These calculated values have been blurred a little, so none is exact

| Formula | Symmetry | Case | Functional | Remark | Result |
|---|---|---|---|---|---|
| monoclinic ZrO2 | - | 1NN complex of the Sr-on-Zr substitution with a single Sr atom replacing Zr | approximate HSE06 | the host may rearrange around Sr_Zr–Sr_Zr(-2); the host may rearrange around Sr_Zr(0) | binding energy (positive if they attract) (Sr_Zr(-2) + Sr_Zr(0) → Sr_Zr–Sr_Zr(-2)) 1.44 eV |
| diamond-cubic Ge | Fd-3m | As_Ge-P_Ge complex | approximate HSE06 | - | binding energy (positive if they attract) (As_Ge(+1) + P_Ge(+1) + 2 e⁻ → As_Ge–P_Ge(0)) 0.23 eV |
| CaF2 | Fm-3m | H_i-H_i complex | approximate HSE06 | - | binding energy of the pair in charge state -2 0.5 eV |
| monoclinic HfO2 | P21/c | carbon replacing an oxygen atom next to a hydrogen interstitial | approximate HSE06 | - | fixed-charge binding energy (q = -1) 1.43 eV |
| zinc-blende GaAs | F-43m | Be_Ga-Mg_Ga complex | approximate HSE06 | - | binding energy (positive if they attract) (Be_Ga(-1) + Mg_Ga(-1) → Be_Ga–Mg_Ga(-2)) -0.01 eV |
| bulk 2H-WS2 | - | Mo_W-H_i pair | approximate HSE06 | - | binding energy (positive if they attract) (Mo_W(0) + H_i(0) → Mo_W–H_i(0)) 0.52 eV |
| 4H-SiC | - | Ti-on-Si substitution immediately neighbouring the O interstitial | approximate HSE06 | - | binding energy of the pair in charge state +1 1.07 eV |
| InGaZnO4 | P2/m | Mg in place of one Zn atom paired with substitutional N on the O sublattice, an ordered alloy | approximate HSE06 | - | binding energy when E_F lies at mid-gap -0.11 eV |
| β-Si3N4 | - | oxygen interstitial beside magnesium replacing a silicon atom | approximate HSE06 | Mg_Si–O_i(+1) can rearrange into a lower defect; Mg_Si–O_i can rearrange into a lower defect | binding energy associated with Mg_Si(0) + O_i(+1) → Mg_Si–O_i(+1) 1.78 eV |
| anatase (TiO2) | - | Al substituting for Ti next to F on the O site | approximate HSE06 | - | binding energy of the 0 complex 0.47 eV |
| diamond | - | Mg at a site normally held by C adjacent to one Mg atom in place of a host C atom | approximate HSE06 | - | neutral binding energy 2.36 eV |
| alpha-quartz GeO2 | - | nearest-neighbour configuration of the Si_Ge substitutional defect and Al occupying one Ge site | approximate HSE06 | - | binding energy evaluated at the conduction band's bottom -0.1 eV |
| wurtzite GaN | - | nearest-neighbor pair of the Ga vacancy and In in place of one Ga atom | approximate HSE06 | In_Ga–v_Ga can rearrange into a lower defect | binding energy (positive if they attract) (Fermi level at mid-gap) -0.13 eV |
| wurtzite ZnO | - | Si at a site normally held by Zn next to an empty Zn lattice site | approximate HSE06 | - | binding energy for E_F pinned at mid-gap 2.81 eV |
| hexagonal La2O3 | - | single O interstitial immediately neighbouring substitutional Ge on the La site | approximate HSE06 | some electrons of Ge_La–O_i(-5) may be the host's own; the host may rearrange around Ge_La–O_i(-5) | binding energy of the complex formed via Ge_La(-3) + O_i(-2) → Ge_La–O_i(-5) -0.27 eV |
| bulk 2H-MoS2 | - | O_S-Se_S complex | approximate HSE06 | - | binding energy in the neutral charge state 0.52 eV |
| α-Al2O3 | - | missing Al atom paired with a missing O atom | approximate HSE06 | the host may rearrange around v_Al–v_O(-3); v_Al can rearrange into a lower defect | binding energy (Fermi level at the conduction band's bottom) -0.57 eV |
| cubic Sc2O3 | Ia-3 | complex of a N_O substitution and substitutional N on the O sublattice | approximate HSE06 | - | complex binding energy, N_O(-1) + N_O(-1) → N_O–N_O(-2) -0.35 eV |
| 2H-WSe2 | P63/mmc | Re_W-H_i complex | approximate HSE06 | the donor level of Re_W is probably too deep | binding energy of the +1 complex 0.08 eV |
| silicon | - | B_Si-Mn_i pair | approximate HSE06 | - | complex binding energy, B_Si(-1) + Mn_i(+2) → B_Si–Mn_i(+1) 0.9 eV |
| wurtzite AlN | - | first-neighbour pair formed by S substituting for N and substitutional Hf on the Al site | approximate HSE06 | - | binding energy when E_F lies at the conduction band's bottom 0.86 eV |
| alpha-quartz SiO2 | - | nearest-neighbor pair of a hydrogen interstitial and a gallium atom occupying a silicon site | approximate HSE06 | - | binding energy of the neutral pair 5.67 eV |
| tetragonal SrTiO3 | - | vacancy of Ti next to interstitial H | approximate HSE06 | sensitive to the host's soft mode; the perfect host can distort, which the reference lacks; the host may rearrange around v_Ti–H_i(0); the host may rearrange around v_Ti(0); v_Ti can rearrange into a lower defect | charge-neutral pair binding energy 3.21 eV |
| ZB InP | - | one N atom in place of a host P atom directly beside the Be-on-In substitution | approximate HSE06 | - | binding energy (positive if they attract) (Fermi level at the valence band's top) 0.29 eV |
| rutile SnO2 | P42/mnm | nearest-neighbor pair of a Zn_Sn substitution and substitutional zinc on the tin sublattice | approximate HSE06 | Zn_Sn–Zn_Sn(-4) may not be converged | binding energy (positive if they attract) (Zn_Sn(-2) + Zn_Sn(-2) → Zn_Sn–Zn_Sn(-4)) -1.12 eV |
| zinc-blende CdTe | F-43m | complex of Cl on the Te site and Na on the Cd site | approximate HSE06 | - | binding energy when E_F lies at mid-gap 0.94 eV |
| β-Ga2O3 | C2/m | Cl on O's site next to Hf on Ga's site | approximate HSE06 | - | charge-neutral pair binding energy -0.39 eV |
| B1 MgO | - | Al on Mg's site next to Ti on Mg's site | approximate HSE06 | - | defect-pair binding energy for Al_Mg(+1) + Ti_Mg(+1) → Al_Mg–Ti_Mg(+2) -0.56 eV |
| zinc-blende GaP | - | nearest-neighbor pair of a vacant phosphorus site and magnesium substituting for gallium | approximate HSE06 | v_P can rearrange into a lower defect | binding energy (positive if they attract) (Fermi level at the valence band's top) 1.19 eV |
| litharge-type SnO | - | substitutional Y on the Sn sublattice beside substitutional N on the O sublattice | approximate HSE06 | N_O–Y_Sn(0) has rearranged away from the named sites | charge-neutral pair binding energy 0.47 eV |